Predictions of a model fitted to DFT for possibly hypothetical materials.

cesium rubidium tungsten sulfide (CsRbWS₄) [#11] by ML-r2SCAN+rVV10, quasi-harmonic to first order → mean linear thermal expansion at 300 K by r2SCAN 27.6 10⁻⁶/K
silver indium molybdenum oxide (AgInMoO₅) [#15] by ML-r2SCAN, quasi-harmonic to first order → mean linear thermal expansion at 300 K by r2SCAN 6.0 10⁻⁶/K
MgGaSnBO6 [R3] by ML-DFT-r2SCAN → mean linear thermal expansion at 300 K 6.4 ppm/K
intermetallic Zn₆Ni₁₅Sn₂Mo [#1] by ML-DFT-r2SCAN → mean linear thermal expansion at 300 K 12.8 ppm/K
intermetallic Re₄Ag₃ [#139] by ML-r2SCAN, quasi-harmonic to first order → mean linear thermal expansion at 300 K by r2SCAN 9.9 10⁻⁶/K
intermetallic HoAu₂ [#139] by ML-DFT-r2SCAN → mean linear thermal expansion at 300 K 14.0 ppm/K
lithium calcium silver phosphide (Li₂Ca₃AgP₃) [#189] by ML-DFT-r2SCAN → mean linear thermal expansion at 300 K 16.9 ppm/K
intermetallic Fe₂Pt [#63] by ML-r2SCAN, quasi-harmonic to first order → mean linear thermal expansion at 300 K by r2SCAN 10.7 10⁻⁶/K
vanadium boride (VB₄) [#58] by ML-DFT-r2SCAN → mean linear thermal expansion at 300 K 5.4 ppm/K
gallium hafnium oxide (Ga₂HfO₅) [#55] by ML-r2SCAN, quasi-harmonic to first order → mean linear thermal expansion at 300 K by r2SCAN 6.2 10⁻⁶/K
Ta2MnC [P63/mmc] by ML-DFT-r2SCAN → mean linear thermal expansion at 300 K 5.9 ppm/K
rhodium silicide (RhSi₃) [#139] by ML-r2SCAN, quasi-harmonic to first order → mean linear thermal expansion at 300 K by r2SCAN 8.5 10⁻⁶/K
intermetallic Zr₆Co₇Al₁₆ [#225] by ML-DFT-r2SCAN → mean linear thermal expansion at 300 K 8.7 ppm/K
intermetallic Ni₃Rh₃Ga [#148] by ML-r2SCAN, quasi-harmonic to first order → mean linear thermal expansion at 300 K by r2SCAN 10.8 10⁻⁶/K
Rb₃SiC₂Se₂S₄ [#187] by ML-r2SCAN+rVV10, quasi-harmonic to first order → mean linear thermal expansion at 300 K by r2SCAN 28.5 10⁻⁶/K
hafnium zinc nitride (Hf₆Zn₂N₅) [#12] by ML-r2SCAN, quasi-harmonic to first order → mean linear thermal expansion at 300 K by r2SCAN 7.4 10⁻⁶/K